Estimated by a model fitted to DFT

ML-predicted HSE06 run on zinc-blende SiGe (F-43m), F on Ge's site next to S on Ge's site, an ordered alloy finished: binding energy (positive if they attract) (Fermi level at the valence band's top) = 0.08 eV
estimated HSE06 run on zircon-type HfSiO4, C on the O sublattice directly beside one Ba atom in place of a host Hf atom finished: binding energy (positive if they attract) (Fermi level at the conduction band's bottom) = -1.68 eV
estimated HSE06 run on zinc-blende GaAs, La_Ga-Si_Ga complex finished: E_B (neutral) = 0.13 eV
surrogate HSE06 run on tetragonal ZrO2, +1 state of Bi_int finished: kinetic barrier to long-range diffusion = 1.41 eV
estimated HSE06 run on 4H-SiC (P63mc), vanadium (V, which isn't a vacancy) on Si's site next to interstitial Li finished: complex binding energy (energy cost of separating the pair) for vanadium_Si′ + Liᵢ• -> (vanadium_Si–Liᵢ)× = 1.12 eV
estimated HSE06 run on Hf0.5Zr0.5O2 in hafnia's polar orthorhombic form, with Hf and Zr in alternate (001) planes, nearest-neighbor pair of a vacant hafnium site and selenium at an oxygen site (remark: shallow levels aren't counted) finished: location of ε(-2/-4) above the valence band edge = 3.14 eV
estimated HSE06 run on monoclinic HfO2 (P21/c), Al_Hf-Fe_Hf complex (remark: shallow levels aren't counted) finished: location of ε(-1/-2) above the valence band edge = 1.54 eV
surrogate HSE06 run on wurtzite ZnO, As_O-Li_Zn pair (remark: shallow levels aren't counted) finished: +1/0 ionization level above the VBM = 1.05 eV
ML-predicted r2SCAN run on β-Ga2O3, N interstitial carrying total charge +5 finished: migration barrier = 1.67 eV
ML-predicted HSE06 run on diamond cubic Si, nearest-neighbour pair of a single Co interstitial and a single F interstitial finished: complex binding energy for total charge 0 = 0.95 eV
estimated HSE06 run on tetragonal rutile SnO2, Hf_Sn-H_i complex finished: pair binding energy at total charge +1 = 0.15 eV
ML-predicted HSE06 run on rock-salt MgO, Lu on Mg's site next to N on O's site (remark: shallow levels aren't counted) finished: E(+1/0) − E_VBM = 1.68 eV
surrogate HSE06 run on tungstenite (WS2) (P63/mmc), one Se atom in place of a host S atom and substitutional Ta on the W site side by side finished: neutral-state association energy = -0.06 eV
surrogate HSE06 run on cubic Sc2O3 (Ia-3), vacancy of O next to interstitial Co (remark: shallow levels aren't counted) finished: transition level above valence band (+2/+1) = 3.54 eV
ML-estimated HSE06 run on 2H-WSe2 (P63/mmc), interstitial F beside In at a W site finished: binding energy of the neutral pair = 0.31 eV
estimated HSE06 run on 2H-MoS2, Si at a site normally held by S and substitutional Fe on the Mo site on neighbouring sites finished: complex binding energy with E_F at mid-gap = 0.28 eV